ML estimates (not calculations).

Au, isolated Ti impurity
functional: ML-r²SCAN
E_sol relative to the pure solute element: -1.2 eV

Mo, isolated Mn impurity
functional: ML-r²SCAN
E_sol relative to the pure solute element: 0.2 eV

omega-phase Ti, isolated Sb impurity
functional: ML-r²SCAN
E_sol relative to the pure solute element: -1.3 eV

hexagonal Zr (space group P6/mmm, #191), isolated Si impurity
functional: ML-r²SCAN
E_sol relative to the pure solute element: -1.0 eV